## orthorhombic La₂TiO₅
ML-r²SCAN results
stiffness coefficient c66: 59.8 GPa

## ordered K₀.₅Rb₀.₅YbS₂O₈ [P-1, No. 2]
ML-r²SCAN results
stiffness coefficient c66: 20.5 GPa

## Ti₅C₂ [C2/c, No. 15]
ML-r²SCAN results
stiffness coefficient c66: 86.4 GPa

## Lu₂W₂O₇ [C2/m, No. 12]
ML-r2SCAN+U results
stiffness coefficient c66: 94.3 GPa

## Sc2HfIr [Cmcm]
ML-r²SCAN results
stiffness coefficient c66: 42.2 GPa

## SrMg5Si3 [Cmcm]
ML-r²SCAN results
stiffness coefficient c66: 35.1 GPa

## Y₂InGeSi [C2/m, No. 12]
ML-r²SCAN results
stiffness coefficient c66: 49.7 GPa

## Mg₅Zn₄Sn [P4/mmm, No. 123]
ML-r²SCAN results
stiffness coefficient c66: 28.0 GPa

## BaTiLu₂O₅ [P4/nmm, No. 129]
ML-r2SCAN+U results
stiffness coefficient c66: 89.0 GPa

## LiGaV2O7 [P21]
ML-r2SCAN+U and HSE06 results
stiffness coefficient c66: 33.1 GPa

## Ho₃FeO₆ [P4/mmm, No. 123]
ML-r2SCAN+U results
stiffness coefficient c66: 81.4 GPa

## CrCo₃Rh₄ [P4/m, No. 83]
ML-r²SCAN results
stiffness coefficient c66: 119.1 GPa

## Ba₁₃Ta₅Pd₃Au₃ [P-42m, No. 111]
ML-r²SCAN results
stiffness coefficient c66: 11.3 GPa

## BaZnSb₃S₆F₇ [Cc, No. 9]
ML-r²SCAN results
stiffness coefficient c66: 13.1 GPa

## La₂ZnGe [Cmmm, No. 65]
ML-r²SCAN results
stiffness coefficient c66: 34.8 GPa

## TmHfSi [Cmcm, No. 63]
ML-r²SCAN results
stiffness coefficient c66: 79.5 GPa

## SrB₂Al₂ [I4/mmm, No. 139]
ML-r²SCAN results
stiffness coefficient c66: 89.2 GPa

## ordered BaPt₂Ge₀.₅Si₁.₅ [Cmcm, No. 63]
ML-r²SCAN results
stiffness coefficient c66: 26.7 GPa

## RuPdGa₂ [P4/mmm, No. 123]
ML-r²SCAN results
stiffness coefficient c66: 85.2 GPa

## Nb4RhGe [I422]
ML-r²SCAN results
stiffness coefficient c66: 88.9 GPa

## Sn₈AgCu₅ [I-4, No. 82]
ML-r²SCAN results
stiffness coefficient c66: 26.0 GPa

## MnFeS₄ [P2/m, No. 10]
ML-r2SCAN+rVV10 results
stiffness coefficient c66: 62.6 GPa

## Si₃As [P-4m2, No. 115]
ML-r²SCAN results
stiffness coefficient c66: 43.3 GPa

## ZrGeTe₃ [Pnma, No. 62]
ML-r2SCAN+rVV10 results
stiffness coefficient c66: 19.9 GPa